However they are worded, all statements below give machine-learned estimates of the named method's results, not calculations or measurements. Some random noise has been added.

Within the surrogate r2SCAN approximation, the minimum segregation energy (interface minus semiconductor interior, at the most favourable site) for interstitial Ru at the interface between Cd and Si(111) (remark: an idealized interface) takes the value -1.1 eV.
If you need the total cluster binding energy for the SiBV cluster in germanium (remark: all defects neutral), surrogate HSE06 gives about -0.17 eV.
The surrogate r2SCAN prediction for the bulk-to-interface segregation energy of P substituting for Ge at the Ge(110) face beneath a layer of CaSi (remark: an idealized interface) is -0.97 eV.
Checked the surrogate r2SCAN segregation energy for an interface between Hf4CuSi4 and Si(110) containing Pd at an interstitial site (remark: an idealized interface) and got -2.4 eV.
At the surrogate HSE06 level, the incremental binding energy (separate cluster and interstitial minus the combined complex, all neutral) for the complex formed when the Hf_i defect joins a complex of one vacancy and three Bi on adjoining lattice sites in germanium is 1.44 eV.
If surrogate r2SCAN is used for one Ti atom in an interstitial position at the Si(111) face beneath a layer of Ti3Pt5 (remark: an idealized interface), the resulting interface segregation energy (referenced to the dopant inside the semiconductor, negative if the best interface site attracts it) is about -2.1 eV.
We consider the nearest-neighbour pair of Zn occupying one Si site and the Fe interstitial in silicon, for which the surrogate HSE06 binding energy (neutral pair relative to its separate neutral parts, positive if bound) is 1.86 eV.
Surrogate r2SCAN predicts the energy of segregation (dopant at the optimal interface site minus dopant in the semiconductor) for Sb occupying one Ge site located at the Ge(001)/WSi2 boundary (remark: an idealized interface) to be -1.0 eV.
The short answer is that the surrogate r2SCAN interfacial work of separation for a layer of Fe(110) on a substrate of fluorite-type SrF2(111) with P impurities at 5.8e14 cm⁻² sandwiched between them (remark: not checked against measurements) is 0.2 J/m².
Estimated complex binding energy (sum of the two neutral formation energies minus that of the neutral pair) for a single C atom replacing Ga paired with interstitial Ni at nearest-neighbour distance in In0.5Ga0.5As, with In and Ga in alternate (001) planes (the real alloy is mostly random) (surrogate HSE06): 1.5 eV.
We consider substitutional Pt on the Si site as a nearest neighbour of the Li_Ge substitutional defect in SiGe, ordered as zinc blende (the real alloy is random), for which the surrogate HSE06 pair binding energy (neutral charge states, negative if unbound) is 2.4 eV.
